Neural-network predictions.

- monoclinic ZrNiAu2O6 [P21/c, No. 14], Ni_Zr–Zr_Ni double antisite, charge: 0: ML-r²SCAN+U ΔE for site exchange of a nearby atom pair 1.01 eV
- BaHgS2 [R-3m], (01-12) surface: ML-r²SCAN valence band maximum below the vacuum level 5.29 eV